amorphous Hf81Zr8As6Ni5 oxide by ML-r2SCAN+rVV10 (remark: a learned potential made the glass) -> elastic modulus (E) 143 GPa